formula & space group & theory & efficiency of an ideal solar cell 0.5 μm thick by direct absorption [%] \\
\hline
Ho2TeS2 & No. 164 & ML-r²SCAN shifted to the HSE06 gap & 3 \\